Within ML-r2SCAN meta-GGA, amorphous 73.8SiO2–19La2O3–7.1TiO2 (mol%) (remark: a learned potential made the glass) is found to have a ΔE_form of -3.2 eV per atom. a-Ga14Si6Te66S14 was studied in ML-r2SCAN+D3 (remark: a learned potential made the glass), where its ΔE_form equals -0.2 eV per atom. a-Si31S69 was studied in ML-r2SCAN+D3 (remark: a learned potential made the glass), where its ΔE_form equals -0.6 eV per atom. Within ML-r2SCAN meta-GGA, amorphous Sc44Ga41As15 oxide (remark: a learned potential made the glass) is found to have a ΔE_form of -2.8 eV per atom. Within ML-r2SCAN meta-GGA, amorphous 65.8SiO2–22.1La2O3–12.1Ta2O5 (mol%) (remark: a learned potential made the glass) is found to have a ΔE_form of -3.2 eV per atom. a-Ge46Ga13Se21Te20 was studied in ML-r2SCAN+D3 (remark: a learned potential made the glass), where its ΔE_form equals -0.1 eV per atom. amorphous Ge36Si12Te37Se15 was studied in ML-r2SCAN+D3 (remark: a learned potential made the glass), where its ΔE_form equals 0.0 eV per atom. a-Ge10S76Ga14 was studied in ML-r2SCAN+D3 (remark: a learned potential made the glass), where its ΔE_form equals -0.2 eV per atom.